Calculated results with some random noise added

Formula	Space group	Case	Functional	Remark	Result
2H-WSe2	P6_3/mmc	P-vacancy pair (PSe–VW)	approximate HSE06	P_Se–v_W(0) can rearrange into a lower defect; P_Se–v_W can rearrange into a lower defect	binding energy (energy released on pairing) for neutral defects 0.26 eV
monoclinic HfO2	-	F-Sr pair (FO–SrHf)	approximate HSE06	-	binding energy (energy released on pairing) for Fermi energy at the conduction band edge 0.83 eV
alpha-Al2O3	-	Mg-Zn pair (MgAl–ZnAl)	approximate HSE06	-	binding energy (energy released on pairing) for Fermi energy at the valence band edge -0.34 eV
Hf1 O4 Zr1	Pc	C-Y pair (CO–YZr), chemically ordered alloy	approximate HSE06	-	binding energy (energy released on pairing) for (C(O)–Y(Zr))³⁻ from C(O)²⁻ + Y(Zr)⁻ -1.03 eV
3C-SiC	-	C-H pair (C(Si)–H(i))	approximate HSE06	-	binding energy (energy released on pairing) for (C(Si)–H(i))⁰ from C(Si)⁰ + H(i)⁺ + e⁻ 2.01 eV
As1 Ga1	-	Ga-Li pair (Ga(As)–Li(i))	approximate HSE06	-	binding energy (energy released on pairing) for neutral defects 1.6 eV
Ge	-	Bi-O pair (Bi(Ge)–O(i))	approximate HSE06	the host may rearrange around Bi_Ge–O_i(-1)	binding energy (energy released on pairing) for Fermi energy at the conduction band edge -0.01 eV
Ga1 N1	-	Zn-Li pair (Zn(Ga)–Li(i))	approximate HSE06	-	binding energy (energy released on pairing) for Fermi energy at the conduction band edge 0.58 eV
C	Fd-3m	Mg on C's site next to interstitial C	approximate HSE06	-	binding energy (energy released on pairing) for (Mg(C)–C(i))⁻ from Mg(C)⁻ + C(i)⁰ 4.13 eV
α-quartz GeO2	-	vacancy-H pair (V(Ge)–H(i))	approximate HSE06	v_Ge–H_i can rearrange into a lower defect; v_Ge can rearrange into a lower defect	binding energy (energy released on pairing) for Fermi energy at mid-gap 2.38 eV
bixbyite In2O3	-	Sn-Ti pair (SnIn–TiIn)	approximate HSE06	-	binding energy (energy released on pairing) for Fermi energy at the conduction band edge -0.72 eV
CuAu-I ordered InGaAs2	P-4m2	S-Sn pair (SAs–SnIn), chemically ordered alloy	approximate HSE06	-	binding energy (energy released on pairing) for (S(As)–Sn(In))²⁺ from S(As)⁺ + Sn(In)⁺ -0.42 eV
Si	-	Al-Ga pair (AlSi–GaSi)	approximate HSE06	-	binding energy (energy released on pairing) for (Al(Si)–Ga(Si))⁻ from Al(Si)⁻ + Ga(Si)⁻ + h⁺ -0.22 eV
Mg1 O1	-	Al-Ga pair (AlMg–GaMg)	approximate HSE06	-	binding energy (energy released on pairing) for Fermi energy at the valence band edge -0.51 eV
zinc-blende SiGe	-	P-vacancy pair (PGe–VSi), chemically ordered alloy	approximate HSE06	-	binding energy (energy released on pairing) for neutral defects 1.5 eV
rhombohedral LaAlO3	R-3c	Mg on Al's site next to a vacancy of O	approximate HSE06	-	binding energy (energy released on pairing) for neutral defects 4.09 eV
α-SnO	P4/nmm	In on Sn's site next to N on O's site	approximate HSE06	-	binding energy (energy released on pairing) for (In(Sn)–N(O))²⁻ from In(Sn)⁻ + N(O)⁻ -0.4 eV
c-BN	-	O-vacancy pair (ON–VB)	approximate HSE06	-	binding energy (energy released on pairing) for neutral defects 6.14 eV
zinc-blende InP	F-43m	O on P's site next to Si on In's site	approximate HSE06	-	binding energy (energy released on pairing) for (O(P)–Si(In))²⁺ from O(P)⁺ + Si(In)⁺ 0.06 eV
quartz (SiO2)	P3_221	Ga-N pair (GaSi–NO)	approximate HSE06	-	binding energy (energy released on pairing) for (Ga(Si)–N(O))⁻ from Ga(Si)⁻ + N(O)⁰ 0.11 eV
zinc-blende ZnSe	F-43m	In on Zn's site next to a vacancy of Zn	approximate HSE06	-	binding energy (energy released on pairing) for (In(Zn)–V(Zn))⁻ from In(Zn)⁺ + V(Zn)²⁻ 0.79 eV
beta-Ga2O3	C2/m	Cl on O's site next to Sn on Ga's site	approximate HSE06	-	binding energy (energy released on pairing) for neutral defects -0.61 eV
O1 Zn1	-	Na-Na pair (NaZn–NaZn)	approximate HSE06	a level of Na_Zn may be missing	binding energy (energy released on pairing) for Fermi energy at the valence band edge 0.42 eV
m-ZrO2	-	F-F pair (FO–FO)	approximate HSE06	-	binding energy (energy released on pairing) for neutral defects 0.49 eV